{"compound": "PbN2H4F2", "space_group": "C2/m", "system": "at 300 K", "method": "ML-r2SCAN+rVV10", "κ-weighted median phonon speed [km s⁻¹]": 2.18}
{"compound": "LiSb3O8", "space_group": "Cm", "system": "at 300 K", "method": "ML-DFT (r2SCAN)", "κ-weighted median phonon speed [km s⁻¹]": 3.35}
{"compound": "TaScNiMgO6", "space_group": "R3", "system": "at 300 K", "method": "ML-DFT (r2SCAN)", "κ-weighted median phonon speed [km s⁻¹]": 3.49}
{"compound": "PdSr3ON2", "space_group": "P4/mmm", "system": "at 300 K", "method": "ML-DFT (r2SCAN)", "κ-weighted median phonon speed [km s⁻¹]": 2.62}
{"compound": "RaLu2O4", "space_group": "Cmcm", "system": "at 300 K", "method": "ML-DFT (r2SCAN)", "κ-weighted median phonon speed [km s⁻¹]": 2.22}
{"compound": "Ho(TeO3)Br", "space_group": "Pnma", "system": "at 300 K", "method": "ML-DFT (r2SCAN)", "κ-weighted median phonon speed [km s⁻¹]": 1.79}
{"compound": "SnMnSrBaS4", "space_group": "Cmcm", "system": "at 300 K", "method": "ML-r2SCAN+rVV10", "κ-weighted median phonon speed [km s⁻¹]": 1.80}
{"compound": "SnAgMnLa2Se2", "space_group": "P3m1", "system": "at 300 K", "method": "ML-r2SCAN+rVV10", "κ-weighted median phonon speed [km s⁻¹]": 1.76}